# Values estimated by a neural network for known or invented materials (not calculations)

crystal	space group	case	method	remark	IP [eV]
IrRhBi₂Se₂	P2₁, No. 4	(101̄) surface plane	ML-r²SCAN+rVV10	-	4.7
BaB₄O₆F₂	Pnnm, No. 58	(010) surface plane	ML-r²SCAN+rVV10	-	7.5
ZnSr₃OAs₂	P4/mmm, No. 123	(101) surface plane	ML-DFT (r2SCAN)	-	2.9
CsGdF4	Pnma	(001) surface	ML-DFT (r2SCAN)	-	6.6
U₃PbTl₄O₁₂	Im3̄m, No. 229	(100) surface plane	ML-DFT (r2SCAN)	-	5.1
Cd₄OS₃	I4̄2m, No. 121	(001) surface plane	ML-r²SCAN+rVV10	-	5.9
CoGaAl2O6	P2/c	(110) surface	ML-DFT (r2SCAN)	-	6.3
MgSrSi	P4/nmm, No. 129	(001) surface plane	ML-DFT (r2SCAN)	-	1.9
MgSi₄C₄O	R3m, No. 160	(011̄2) surface plane	ML-r²SCAN+rVV10	-	4.8
GeB₂AsSe₂	Pm, No. 6	(201̄) surface plane	ML-r²SCAN+D4	-	5.1
Na2CuCl4	C2/c	(001) surface	ML-DFT (r2SCAN)	-	6.9
In₃YPb₂S₈	C2/m, No. 12	(001) surface plane	ML-DFT (r2SCAN)	-	5.4
ZrLu₂CaS₆	C2/c, No. 15	(100) surface plane	ML-r²SCAN+rVV10	-	5.4
CdI	P3̄m1, No. 164	(0001) surface plane	ML-DFT (r2SCAN)	-	6.0
Ge2Te2SeS	C2221	(101) surface	ML-r²SCAN+rVV10	-	5.5
strontium metaphosphate	C2/m, No. 12	(111̄) surface plane	ML-DFT (r2SCAN)	-	7.8
Hf₂BaO₅	C2/m, No. 12	(101̄) surface plane	ML-DFT (r2SCAN)	-	5.4
BaGe2Te3Se2	Fd-3m	(310) surface	ML-r²SCAN+rVV10	-	5.1
Li₂K₂SeS	P4mm, No. 99	(001) surface plane	ML-DFT (r2SCAN)	-	2.7
Ho₂Mg₃O₆	P6₃, No. 173	(101̄2) surface plane	ML-DFT (r2SCAN)	4f levels left out	4.9
CuSr₂O₂Br	R3̄m, No. 166	(101̄4) surface plane	ML-DFT (r2SCAN)	-	4.2
Ga₂PbO₄	R3̄, No. 148	(0001) surface plane	ML-DFT (r2SCAN)	-	5.5
MgNi12Pb3O16	Fddd	(113) surface	ML-DFT (r2SCAN)	-	4.3
NiCO3	Pna21	(031) surface	ML-r²SCAN+U	-	6.9